| crystal | symmetry | system | method | ionization potential [eV] |
|---|---|---|---|---|
| As6Mn11NiO28(11-3) | No. 14 | - | ML-r²SCAN+U | 5.9 |
| CeMnRbS3(100) | No. 63 | - | ML-r²SCAN+rVV10 | 3.0 |
| AlKTe2(110) | No. 122 | - | ML-r²SCAN+rVV10 | 5.1 |
| HfGe2O6 | P-31m | (10-11) surface | ML-r²SCAN+rVV10 | 7.6 |
| Al2CdSe4(100) | No. 82 | - | ML-r²SCAN+rVV10 | 6.2 |
| IrW2Se3SBr2Cl | P-1 | (001) surface | ML-r2SCAN meta-GGA | 5.7 |
| Fr2PtH2 | I4/mmm | (001) surface | ML-r²SCAN+rVV10 | 2.7 |
| K13Cu15Te14 | P3 | (10-13) surface | ML-r²SCAN+D4 | 3.4 |
| BiInV2O8 | P-3m1 | (11-20) surface | ML-r2SCAN meta-GGA | 7.5 |
| CsF4Mo(011) | No. 14 | - | ML-r²SCAN+U+rVV10 | 4.5 |
| Na4MgGe2S6 | C2 | (111) surface | ML-r2SCAN meta-GGA | 5.0 |
| CaMo2O12P2Si(111) | No. 15 | - | ML-r²SCAN+rVV10 | 5.2 |
| Cs2Te3Zr(010) | No. 63 | - | ML-r²SCAN+rVV10 | 3.6 |
| CaRaSn(011) | No. 62 | - | ML-r2SCAN meta-GGA | 2.5 |
| At4Ba15CrH30Rb(110) | No. 221 | - | ML-r2SCAN meta-GGA | 3.9 |
| F9K2Nb3(20-3) | No. 12 | - | ML-r2SCAN meta-GGA | 4.1 |